A fitted model's guesses for real and hypothetical materials (not simulated directly)

ML-r2SCAN+rVV10 run on Zn2GeSiN4 (#31), (010)-oriented surface finished: ionization potential = 5.5 eV